Machine-learning estimates, not calculations

cubic diamond (carbon), substitutional Al impurity complexed with a substitutional Ga impurity by ML-HSE (remark: shallow levels aren't counted) -> acceptor ionization energy (-1/0) 3.58 eV
α-quartz silica (space group P3221), F incorporated on the O sublattice complexed with an O interstitial by surrogate HSE (remark: shallow levels aren't counted) -> acceptor ionization energy (-1/0) 2.4 eV
ZnTe (space group F-43m), Na on Zn's site next to interstitial Mn by ML-predicted HSE (remark: shallow levels aren't counted) -> (0/+1) level relative to the valence band maximum 0.63 eV
monoclinic hafnium oxide, Ti incorporated on the Hf sublattice complexed with Cu at an interstitial site by ML-estimated HSE (remark: shallow levels aren't counted) -> (-3/-2) level relative to the valence band maximum 5.66 eV